Machine-learning estimates, not calculations

At the ML-predicted HSE06 level, the silicon-vacancy pair (Si(Ga)–V(N)) in hexagonal gallium mononitride (remark: shallow levels aren't counted) shows a (+/0) level relative to the valence band maximum of 2.63 eV.

At the ML-predicted HSE06 level, Zr on Y's site next to interstitial Y in cubic Y2O3 in Ia-3 (remark: shallow levels aren't counted) shows a (0/−) level relative to the valence band maximum of 5.41 eV.

At the ML-predicted HSE06 level, the arsenic-tungsten pair (As(Zr)–W(Hf)) in hafnium zirconate in Pc, monoclinic (chemically ordered alloy) (remark: shallow levels aren't counted) shows a (−/3−) level relative to the valence band maximum of 4.66 eV.

According to ML-predicted HSE06, P on N's site next to interstitial Co in h-BN in P63/mmc (remark: shallow levels aren't counted) has a (2+/+) level relative to the valence band maximum of 1.42 eV.

At the ML-estimated HSE06 level, the magnesium-zirconium pair (Mg(Si)–Zr(Si)) in beta-trisilicon tetranitride (remark: shallow levels aren't counted) shows a (+/0) level relative to the valence band maximum of 0.16 eV.

At the surrogate HSE06 level, Ag on Ti's site next to Lu on Ti's site in rutile TiO2 in P42/mnm (remark: shallow levels aren't counted) shows a (2−/4−) level relative to the valence band maximum of 1.24 eV.

At the ML-estimated HSE06 level, the cobalt-nitrogen pair (Co(i)–N(i)) in 4H-carborundum (remark: shallow levels aren't counted) shows a (2+/+) level relative to the valence band maximum of 0.44 eV.

According to ML-estimated HSE06, the iron-chromium pair (Fe(Hf)–Cr(i)) in monoclinic hafnium dioxide (remark: shallow levels aren't counted) has a (4+/3+) level relative to the valence band maximum of 0.32 eV.